ML-DFT-HSE06 predicts that a titanium-on-cadmium antisite defect (Ti_Cd) in CdTi2O10P2 (space group P2_1/c) (remark: further charges may be stable) has a (+1/0) defect level above the top of the valence band of 4.40 eV. ML-DFT-HSE06 predicts that Ti on Nb's site in BaNbSbO6 (space group P-31c) (remark: further charges may be stable) has a (+1/0) defect level above the top of the valence band of 0.94 eV. ML-DFT-HSE06 gives N vacancy in InAl2N3 (space group Cc) (remark: further charges may be stable) a (+1/0) defect level above the top of the valence band of 3.15 eV. ML-r2SCAN with HSE06 band edges predicts that an oxygen self-interstitial (O_i) in lanthanum gallate (space group P2_1/m) (remark: further charges may be stable) has a (+1/0) defect level above the top of the valence band of 1.00 eV. ML-r2SCAN with HSE06 band edges predicts that F on O's site in CaIn2O4 (space group Fd-3m) (remark: further charges may be stable) has a (+1/0) defect level above the top of the valence band of 3.52 eV. ML-DFT-HSE06 predicts that a chlorine-on-sulfur substitution (Cl_S) in Cu2CaS2 (space group P-3m1) (remark: further charges may be stable) has a (+1/0) defect level above the top of the valence band of 2.39 eV. ML-r2SCAN+rVV10 with HSE06 band edges predicts that W vacancy in W3MoSe8 (space group P-6m2) (remark: further charges may be stable) has a (+1/0) defect level above the top of the valence band of 0.09 eV. ML-r2SCAN with HSE06 band edges gives an oxygen-site vacancy (V_O) in rhodium phosphate (space group C2/m) (remark: further charges may be stable) a (+1/0) defect level above the top of the valence band of 0.83 eV.